# ML estimates for real and hypothetical materials (not calculations)

With ML-r²SCAN, we obtain for a-Fe45Nb31Ga14B10 (remark: a learned potential made the glass) a formation energy E_f of 0.01 eV per atom. With ML-r²SCAN, we obtain for a-Zr28Co23Ga11B38 (remark: a learned potential made the glass) a formation energy E_f of -0.35 eV per atom.